Output of a DFT surrogate:

With ML-r2SCAN, we obtain for the RhO2/Si(110) metal-semiconductor junction a specific interface energy γi of -6.69 J/m2.
With ML-r2SCAN, we obtain for the Ir/GaSb(001) metal-semiconductor junction a specific interface energy γi of 0.68 J/m2.
With ML-r2SCAN, we obtain for the Ir/β-Ga2O3(010) metal-semiconductor junction a specific interface energy γi of 2.85 J/m2.
Calculations on the Y/InP(001) metal-semiconductor junction with ML-r2SCAN yield a specific interface energy γi of -3.67 J/m2.
Calculations on the RhPb2/Si(110) metal-semiconductor junction with ML-r2SCAN yield a specific interface energy γi of 0.05 J/m2.
Calculations on the TiIr/Si(111) metal-semiconductor junction, with segregated N with ML-r2SCAN yield a specific interface energy γi of -0.19 J/m2.
With ML-r2SCAN, we obtain for Rh2Si on InAlP2(001) a specific interface energy γi of 0.80 J/m2.
With ML-r2SCAN, we obtain for the TiCu2Al/InP(001) metal-semiconductor junction a specific interface energy γi of 0.53 J/m2.
Calculations on the Mg2La/ZnO(0001) metal-semiconductor junction with ML-r2SCAN yield a specific interface energy γi of -6.99 J/m2.
Calculations on the ZrZn/In2AsP(001) metal-semiconductor junction with ML-r2SCAN yield a specific interface energy γi of -0.44 J/m2.
Calculations on the Ta2B/4H-SiC(000-1) metal-semiconductor junction with ML-r2SCAN yield a specific interface energy γi of 2.54 J/m2.
With ML-r2SCAN, we obtain for the HfN/CdS(10-10) metal-semiconductor junction a specific interface energy γi of 0.37 J/m2.
With ML-r2SCAN, we obtain for PtGe on ZnTe(001) a specific interface energy γi of 0.88 J/m2.
With ML-r2SCAN, we obtain for the YB12/Ge(110) metal-semiconductor junction a specific interface energy γi of 1.47 J/m2.
With ML-r2SCAN, we obtain for Cr3Ga on Si(110), with segregated Li a specific interface energy γi of 0.91 J/m2.
With ML-r2SCAN, we obtain for the TaIr/F-terminated diamond(110) metal-semiconductor junction a specific interface energy γi of -2.15 J/m2.